Learned estimates of DFT results for known or invented materials (not first-principles results):

Task: estimate the ML-r2SCAN with spin–orbit coupling result for KN2H6Cl (space group C2/c, no. 15).
Answer: spin-orbit-induced spin splitting in the conduction band 0.0 meV